Provenance: each value below was estimated by a machine-learned model emulating the named method, and none was calculated or measured. Some random noise has been added.

Result for Au at a site normally held by Ga with substitutional Pt on the Ga site as its nearest neighbour in zinc-blende GaSb, surrogate HSE06 level, neutral-pair binding energy (positive when the pair is more stable than its separate neutral parts): 0.1 eV.
The surrogate r2SCAN value of the segregation energy (energy change on moving the dopant from inside the semiconductor to its most stable interface site) for the Nb interstitial at an interface site in the amorphous Ho0.7Si0.3O1.41N0.16/Ge(001) stack (remark: an idealized interface; a learned potential made the glass) is about -7.7 eV.
If surrogate r2SCAN is used for a single Zn interstitial at the junction of TiSi and Ge(110) (remark: an idealized interface), the resulting interface segregation energy is about -2.2 eV.
We consider the defect in Ge (Fd-3m) made by adding an interstitial Fe atom to a cluster of one Mg substituted next to a vacancy, for which the surrogate HSE06 sequential binding energy (energy with which the preformed neutral cluster holds one further neutral interstitial) is about 2.3 eV.
Question: For anti-CdI2-type Ta2C(01-11) coated with Sr(111), with O at a dose of 5.0e14 cm^-2 at the boundary (remark: not checked against measurements), what is the interfacial work of separation (both surfaces relaxed, impurity retained by the one that binds it more strongly) in surrogate r2SCAN? Answer: 1.26 J/m2.
The surrogate HSE06 result for the neutral-pair binding energy of As substituting for Ge immediately neighbouring Hf at an interstitial site in SiGe, ordered as zinc blende (the real alloy is random) is 0.2 eV.
For a substitutional Co atom paired with one Co atom in an interstitial position at nearest-neighbour distance in Ge (remark: all defects neutral), surrogate HSE06 gives the pair binding energy as about 1.45 eV.
Evaluating the neutral-state binding energy for the nearest-neighbour pair of interstitial Mo and an interstitial Ag atom in zinc-blende InP with surrogate HSE06 gives about 0.4 eV.
For the relaxed separation work (lower of the values for leaving the impurity on the film or on the substrate) of lithium niobate-type LiTaO3(10-10) covered first with O at 13.5 atoms per nm² and then with V(110) (remark: not checked against measurements), surrogate r2SCAN yields 0.3 J/m2.
Evaluating the work of separation (relaxed separated slabs minus the joined interface, per unit area, with the impurity on its preferred side) for Au(001) bonded to Al-ended 211 MAX-type Nb2AlC(0001) with 3.0 atoms of B per square nanometre in between (remark: this method has passed no lab check, and failed one on pairs that react) with surrogate r2SCAN+rVV10 gives 3.3 J/m².
